ML-r2SCAN predicts that 69.5Al2O3–23.7HfO2–6.8SrO glass (mol%) (remark: a learned potential made the glass) has a static dielectric constant of 10.

ML-r2SCAN gives amorphous B98Hf2 oxide (remark: a learned potential made the glass) a static dielectric constant of 3.8.

ML-r2SCAN predicts that amorphous Si77Na16Al7 oxide (remark: a learned potential made the glass) has a static dielectric constant of 4.8.

ML-r2SCAN gives 54HfO2–24.1Sc2O3–21.9Al2O3 glass (mol%) (remark: a learned potential made the glass) a static dielectric constant of 17.

ML-r2SCAN gives 49SiO2–47TeO2–4GeO2 glass (mol%) (remark: a learned potential made the glass) a static dielectric constant of 10.

ML-r2SCAN predicts that amorphous Sc79Pd14Bi7 oxide (remark: a learned potential made the glass) has a static dielectric constant of 21.

ML-r2SCAN predicts that 43.9In2O3–48.9ZnO–7.2WO3 glass (mol%) (remark: a learned potential made the glass) has a static dielectric constant of 16.

ML-r2SCAN predicts that amorphous Ge48Te30S22 (remark: a learned potential made the glass) has a static dielectric constant of 26.

ML-r2SCAN predicts that amorphous Ga94Ti6 oxynitride with 15% N (remark: a learned potential made the glass) has a static dielectric constant of 12.

ML-r2SCAN predicts that 60ZnO–23MgO–17SiO2 glass (mol%) (remark: a learned potential made the glass) has a static dielectric constant of 10.

ML-r2SCAN predicts that 30.7In2O3–37.9WO3–31.4SnO2 glass (mol%) (remark: a learned potential made the glass) has a static dielectric constant of 15.

ML-r2SCAN predicts that Si0.76B0.12Al0.12O0.77N0.74 glass (remark: a learned potential made the glass) has a static dielectric constant of 6.3.